CsY(GaH$_4$)$_4$ (Cmcm) by ML-HSE06 → predicted band gap 5.72 eV
SrO$_3$ (Aea2), Cl on the O site (ClO) by ML-r2SCAN with HSE06 band edges (remark: further charges may be stable) → transition level above valence band (0/-1) 1.80 eV